Crystal, Space group, Functional, Electron mass (along c) [m_e]
RaBa2As2, P-3m1, ML-r2SCAN+rVV10, 0.42
BeLaNbO6Sr, #82, ML-r2SCAN meta-GGA, 1.83
AlCuF6Rb, #62, ML-r2SCAN meta-GGA, 19.2
HK3O8S2, #15, ML-r2SCAN meta-GGA, 0.54
In2S4Te, #87, ML-r2SCAN+rVV10, 0.37
BaBiCaI, #166, ML-r2SCAN+rVV10, 1.10
CsBa3Nb3O15, I41/a, ML-r2SCAN meta-GGA, 11.6
Ba3Mg2O18Sb4Sr3, #2, ML-r2SCAN meta-GGA, 0.43
Cu2Ga2O5, #33, ML-r2SCAN meta-GGA, 7.8
Ni2O24Ti11, #1, ML-r2SCAN meta-GGA, 5.7
Au2GeHgS3Se, #6, ML-r2SCAN+rVV10, 0.29
AsCl5Fr2, #2, ML-r2SCAN+rVV10, 1.84
Cd2Nb2O7, #74, ML-r2SCAN meta-GGA, 0.40
F4GeZn, #2, ML-r2SCAN meta-GGA, 0.79
Ag3Cl14Co2Ga2Na, #6, ML-r2SCAN+U, 21.5
F3OTa, #39, ML-r2SCAN+rVV10, 0.38
S6Sr2Tl3U, #12, ML-r2SCAN+rVV10, 7.0
AgGa5Se8, #5, ML-r2SCAN meta-GGA, 0.169
Br6InPu, #162, ML-r2SCAN+rVV10, 2.57
AuBa2BiS5, #36, ML-r2SCAN+rVV10, 0.98
YGeTe, Pnma, ML-r2SCAN+rVV10, 0.70
B3InSe6, #160, ML-r2SCAN+rVV10, 1.30
C6Mn2N6Re, #162, ML-r2SCAN meta-GGA, 1.44
OSe3Sn4, #31, ML-r2SCAN+rVV10, 0.50